LaNi₄ZnAl₂ (R3̄m) by ML-r2SCAN → width of the energy range where the principal components of Re ε differ in sign 0.00 eV
P63/mmc Mg(10-11) on Cmcm Y3Ge4(001) by ML-r2SCAN+rVV10 → minimum distance across the interface d_min 2.7 Å
BaZn3P3 (Pm-3n) by ML-r2SCAN → reflectivity at 650 nm 18 %
Zr₂TiGa₂ (Immm) by ML-r2SCAN → imaginary part of the interband dielectric function at 1.25 eV 28